Estimates, from a fitted model

Columns: ML-estimated highest phonon frequency [THz]; ML-estimated atomic volume [Å³]; ML-estimated modulus of rigidity [GPa]
H3AsS4 is 56.8 18.57 6.1
barium titanium zirconium oxide BaTi0.94Zr0.06O3 [Pm-3m, #221] is 16.9 12.82 97
YbFe4P12 is 15.3 13.77 113
TiS8W2 is 16.3 24.5 14.4
Rb1.56Ti7.7Ni0.3O16 is 27.2 12.45 62
samarium oxide fluoride is 14.0 14.15 65
intermetallic LaZnGa is 5.94 23.5 40.0
Na8S6Si is 15.0 22.0 14.6
lanthanum thallium oxide La4Tl2O7 is 14.9 18.32 29.9
FeH4Zr6Br2O2 is 31.1 14.38 53
rubidium cesium bromide Rb0.25Cs0.75Br is 2.67 39.7 8.3
strontium niobium zinc oxide Sr3Nb2ZnO9 is 24.7 12.86 62
neodymium nickel gallium oxide Nd3NiGaO7 is 21.4 13.13 62
Mg2As1.58P0.42O7 is 33.3 11.62 54
NaAuC3N3 is 71.9 17.55 7.2
HfNF is 21.3 12.24 92
boron monoxide is 45.8 11.31 41.3
Bi2Ag6P2S9 is 15.2 22.1 12.3
RbNa2Al0.99Cr0.01F6 is 19.2 13.79 25.8
Dy2O8PtSr2Zn is 20.5 13.20 65
CsBC [P63/mmc, #194] is 36.7 18.22 45.9
Al2Cr10SbAuS18 is 13.3 18.07 39.4
Ni3PO4F3 is 31.1 10.88 52
Sr3Br2N2W2O11 is 43.2 16.09 21.1
Rb2LiMnC6Ga6 is 28.7 16.52 40.6
H9Rb2Re is 60.4 13.66 7.5
ZnCsCo2O8 is 27.8 16.46 16.3
Ga3AsP2 is 11.1 21.0 52
Ba3Cu4 is 5.20 30.1 8.3
NdGeO3 is 21.7 13.60 57
YbTeBr is 4.99 32.0 14.2
Co0.45Cu0.55Ga2O4 is 22.4 10.36 71